Surrogate-model predictions

With ML-r2SCAN+rVV10, we obtain for Ho(0001) covered by NbSi2(10-10) a work of separation of 3.5 J/m².

With ML-r2SCAN+rVV10, we obtain for NdPO4(010) covered by bcc W(110) (remark: this method failed a lab check: work of separation) a work of separation of 1.2 J/m².

Calculations on C2/c Ta6S(10-1) on Fm-3m PbSe(110) with ML-r2SCAN+rVV10 (remark: this method failed a lab check: work of separation) yield a work of separation of 1.99 J/m².

Calculations on CaZnF4(101) covered by Na4OI2(001) with ML-r2SCAN+rVV10 yield a work of separation of 0.57 J/m².

Calculations on P63/mmc Ru(0001) on Pm-3m Sc3InN(110) with ML-r2SCAN+rVV10 yield a work of separation of 2.94 J/m².

Calculations on BiO2(100) covered by AlInN2(100) [wurtzite (11-20)] with ML-r2SCAN+rVV10 yield a work of separation of 1.51 J/m².

Calculations on KSmS2(10-14) covered by AcOCl(001) with ML-r2SCAN+rVV10 yield a work of separation of 0.7 J/m².

Calculations on Mo3B2(100) covered by IrGe4(10-10) with ML-r2SCAN+rVV10 yield a work of separation of 3.59 J/m².

Calculations on CaMg2Bi2(10-11) covered by ScAlN2(100) [wurtzite (11-20)] with ML-r2SCAN+rVV10 yield a work of separation of 0.97 J/m².

Calculations on Y2O3(110) covered by Sn(101) with ML-r2SCAN+rVV10 (remark: this method failed a lab check: work of separation) yield a work of separation of 0.85 J/m².

Calculations on trigonal La2O3(01-11) covered by Ti2O(0001) with ML-r2SCAN+rVV10 (remark: this method failed a lab check: work of separation) yield a work of separation of 1.93 J/m².

With ML-r2SCAN+rVV10, we obtain for PtGeSe(010) covered by Ba3TiS5(001) a work of separation of 0.83 J/m².

With ML-r2SCAN+rVV10, we obtain for Pm-3m PrMg(100) on I4/mcm TiSb2(110) a work of separation of 2.29 J/m².

Calculations on CaMg2N2(0001) covered by Cs2SnCl6(111) with ML-r2SCAN+rVV10 yield a work of separation of 0.55 J/m².

Calculations on Hf3Si2(100) covered by Co2Si(100) with ML-r2SCAN+rVV10 yield a work of separation of 6 J/m².

Calculations on the interface between Pd(111) and Ni2Si(210) with ML-r2SCAN+rVV10 (remark: this method has passed no lab check, and failed one on pairs that react) yield a work of separation of 4.04 J/m².

With ML-r2SCAN+rVV10, we obtain for cubic GeTe(111) covered by CaAgAs(10-10) a work of separation of 1.24 J/m².

With ML-r2SCAN+rVV10, we obtain for TiSi2(010) [Fddd] covered by Cu3Sn(100) a work of separation of 2.66 J/m².

Calculations on PtTe(0001) covered by Co2FeAl(111) with ML-r2SCAN+rVV10 yield a work of separation of 2.47 J/m².

With ML-r2SCAN+rVV10, we obtain for La4Ti3O12(10-14) covered by LaCd(100) (remark: this method failed a lab check: work of separation) a work of separation of 1.71 J/m².

Calculations on Bi2Te2S(0001) covered by YbIn(110) with ML-r2SCAN+rVV10 (remark: this method failed a lab check: work of separation) yield a work of separation of 0.93 J/m².

With ML-r2SCAN+rVV10, we obtain for ZnCN2(110) covered by NbIr3(100) (remark: this method failed a lab check: work of separation) a work of separation of 1.57 J/m².

Calculations on Ta2O5(110) covered by MgH2(110) with ML-r2SCAN+rVV10 yield a work of separation of 0.84 J/m².

With ML-r2SCAN+rVV10, we obtain for Pbam Ru5Si3(010) on Pn-3m SiC2N4(110) (remark: this method failed a lab check: work of separation) a work of separation of 0.95 J/m².

With ML-r2SCAN+rVV10, we obtain for P6/mmm CoSn(10-10) on P63/mmc Ru(10-10) a work of separation of 4.64 J/m².

Calculations on KNdTe2(10-14) covered by RbHgF3(110) with ML-r2SCAN+rVV10 yield a work of separation of 1.12 J/m².

Calculations on Pr2O2S(0001) covered by BeS(100) with ML-r2SCAN+rVV10 yield a work of separation of 1.44 J/m².

With ML-r2SCAN+rVV10, we obtain for MnAs(10-10) covered by WSi2(001) a work of separation of 1.82 J/m².

Calculations on Nb(111) covered by Y5Ge3(0001) with ML-r2SCAN+rVV10 yield a work of separation of 3.48 J/m².

With ML-r2SCAN+rVV10, we obtain for I4/mmm TiGa3(001) on Pm-3m HfRu(100) a work of separation of 4.34 J/m².

With ML-r2SCAN+rVV10, we obtain for Li2AgSb(110) covered by RbTmS2(10-11) a work of separation of 0.7 J/m².

Calculations on Cu2HgGeS4(001) covered by MoSe2(0001) with ML-r2SCAN+rVV10 yield a work of separation of 0.35 J/m².